Au5SeSn in P4/mmm by ML-DFT (r2SCAN) -> density of states at the Fermi energy 0.31 per eV per atom
CrB-type YSi(111) with a Pt(111) overlayer by ML-r2SCAN+rVV10 (remark: this method failed a lab check) -> wetting angle θ 11 degrees
La2TiV2BIr4 in P4/mmm by ML-DFT (r2SCAN) -> average volume per atom 17 Å³ per atom
antifluorite-type Li2O(110) with a Mo(110) overlayer by ML-r2SCAN+rVV10 (remark: this method failed a lab check) -> W_adh (upper limit 2 × metal surface energy) 1.5 J/m2
Mg2FeRuP4O14 in P-1 by ML-r2SCAN+rVV10 -> elastic modulus c66 53 GPa
Li2Si2O5 in Pbcm by ML-DFT (r2SCAN) -> cohesive energy 5.8 eV/atom
Cr4Pt5Al intermetallic in P4/mmm by ML-DFT (r2SCAN) -> bulk resistivity times mean free path along the axis where the product is largest 32 ×10⁻¹⁶ Ω m²
Sn4Pr4K5O16F in I-4 by ML-DFT (r2SCAN) -> hydrostatic charge coefficient dh (absolute value) 0.0 pC/N
VIr2 intermetallic in Pnma by ML-DFT (r2SCAN) -> density of states at the Fermi energy 0.52 per eV per atom
Ba2SrIr intermetallic in Immm by ML-r2SCAN+rVV10 -> electronic density of states at the Fermi level N(EF) 0.6 per eV per atom
niobium chromium silicide (Nb4CrSi3) in I4/mcm by ML-DFT (r2SCAN) -> Curie–Weiss temperature -141 K
SnBiSbO6 in P-31c by ML-r2SCAN shifted to the HSE06 gap -> long-wavelength birefringence 0.020
CaLiBO3 in Cmm2 by ML-DFT (r2SCAN) -> average LO phonon energy 69 meV
rutile-type IrO2(101) with a Rh(111) overlayer by ML-r2SCAN+rVV10 -> film–substrate separation 1.7 Å
AgRh3 intermetallic in Fm-3m by ML-DFT (r2SCAN) -> plasmonic figure of merit −ε′/ε″ at 633 nm 1.2
Ni2MnHf3P6O24 in R3 by ML-r2SCAN+U shifted to the HSE06 gap -> refractive index at 589 nm (E ⊥ c) 1.7
HgIr2F8 in P1 by ML-DFT (r2SCAN) -> isochoric specific heat capacity (298 K) 0.31 J/g·K
lanthanum chromium sulfide (LaCrS3) in R-3 by ML-DFT (r2SCAN) -> arithmetic mean of the phonon frequencies 203 cm^-1
Zn5Ca15Se16S4 in C222 by ML-r2SCAN+rVV10 and r2SCAN -> integrated molar absorption coefficient of the strongest IR band 1264 km/mol
AsZrF in P3m1 by ML-r2SCAN + SOC -> spin-splitting coefficient αCB 0.155 eV Å
Sc4B16PdPt3 in I-4 by ML-DFT (r2SCAN) -> mean sound speed 4.6 km s⁻¹
Ir6Ni3Fe2Sc2Np4 in P-3m1 by ML-DFT (r2SCAN) -> ρ 14 g/cm³
R-3m BaSiF6(11-20) on Pmc21 AlGaN2(010) [wurtzite (10-10)] by ML-r2SCAN+rVV10 with HSE06 band edges -> CBM of BaSiF6 relative to AlGaN2 1.8 eV
Zn2Al4Mg6La5Ca8 in P2/m by ML-DFT (r2SCAN) -> absorptive part of the interband relative permittivity at 5 eV 4.2